Machine-learning estimates, not calculations

Nb2Se(001) [C2/m] on an Y3GaO6(110) [Cmc21] substrate; ML-predicted r2SCAN+rVV10 (remark: this method failed a lab check: work of separation); ideal work of separation (W_sep) 1.13 J/m²
P63/mmc MoTe2(0001) on Fm-3m Rb2Se(111); ML-predicted r2SCAN+rVV10; ideal work of separation (W_sep) 0.23 J/m²